* Sr₂MnWO₆ (space group P2₁/c, #14): ML-r²SCAN static k value 25.6
* Ni₄B₃/β-Ga₂O₃(2̄01) Schottky contact: ML-r²SCAN γ_int 1.30 J m-2
* Sr2InS5 (space group P21212): ML-r2SCAN+rVV10 effective hole mass 3.6 m0
* CoNi₂In₃ (space group Cmmm, #65), (001) facet: ML-RPBE DFT-RPBE adsorption energy E_ads of H -0.41 eV
* NaCoTe2 (space group P-3m1), (10-11) surface: ML-r²SCAN surface energy γ 0.42 J m-2
* SiMo (space group Cmmm), (100) surface: ML-r²SCAN work function Φ 4.29 eV
* LaIr₂MgBi₂ (space group P4̄m2, #115): ML-PBEsol bulk modulus B 101 GPa
* amorphous Zr57Te29Ta7W7: ML-r²SCAN (remark: a learned potential made the glass; the modulus is about 15% above a fully relaxed glass's) elastic modulus 76 GPa
* Hf₃Mo on HfO₂, with 7 interfacial O atoms per nm²: ML-r²SCAN (remark: a learned potential made the glass; this method failed a lab check) effective metal work function 3.48 eV
* largely disordered Zn on Al₂O₃: ML-r²SCAN (remark: a learned potential made the glass) unrelaxed work of separation 0.77 J m-2
* TlSiS (space group Pmn2₁, #31), (010) facet: an ML model of the study of adsorption in HSE06 (starting from r2SCAN's structures) E_ad of H using HSE06 1.16 eV
* Zr₂ZnTi₂ (space group C2/m, #12): ML-r²SCAN unscreened plasma frequency 2.21 eV